However they are worded, all statements below give machine-learned estimates of the named method's results, not calculations or measurements. Some random noise has been added.

If ML-estimated HSE06 is used for one B atom in place of a host Si atom immediately neighbouring Cl substituting for C in SiC (P63mc), the resulting pair binding energy (energy of the isolated neutral defects minus that of the neutral pair) is 4.95 eV.
The ML-estimated HSE06 number for the neutral-pair binding energy of a pair of adjacent defects in HfZrO4 comprising Ba at a site normally held by Hf and a single Al interstitial is 5.9 eV.
Density functional theory with ML-estimated HSE06 puts the pair binding energy for a pair of adjacent defects in MgO comprising Te at a site normally held by O and interstitial Fe (remark: all defects neutral) at about 1.49 eV.
What does ML-estimated HSE06 give for the binding energy (neutral pair relative to its separate neutral parts, positive if bound) of N at an interstitial site and substitutional Bi on the La site side by side in rhombohedral LaAlO3? 3.6 eV.
With exchange and correlation described by ML-estimated HSE06, the neutral-pair binding energy (positive when the pair is more stable than its separate neutral parts) for the 1NN complex of H occupying one Te site with the N interstitial in zinc-blende ZnTe is 3.7 eV.
ML-estimated HSE06 puts the binding energy (neutral pair relative to its separate neutral parts, positive if bound) for the 1NN complex of C substituting for O with the C_O substitutional defect in θ-Al2O3 at 1.3 eV.
For the pair stabilization energy (energy saved by combining two neutral defects into a neutral complex) of an adsorbed Li atom and Sn on the W sublattice in adjacent positions in the monolayer WS2 lattice, ML-estimated HSE06 yields 2.0 eV.
The defect-pair binding energy (all species neutral, positive for attraction) for the V_In defect adjacent to the Ru-on-In substitution in In0.5Ga0.5As, with In and Ga in alternate (001) planes (the real alloy is mostly random), according to ML-estimated HSE06, is about 0.50 eV.
For one Sc atom in an interstitial position immediately neighbouring an extra F atom between lattice sites in bulk 2H-WS2, the ML-estimated HSE06 complex binding energy (sum of the two neutral formation energies minus that of the neutral pair) is about 2.3 eV.
For the pair stabilization energy (energy saved by combining two neutral defects into a neutral complex) for one Sr atom in place of a host Be atom directly beside an extra Na atom between lattice sites in wurtzite BeO, the ML-estimated HSE06 value is about 1.3 eV.
Going by ML-estimated HSE06, the association energy (energy released on pairing, with all species neutral) for H at a site normally held by P and an extra W atom between lattice sites in adjacent positions in the zinc-blende InP lattice should be 2.25 eV.
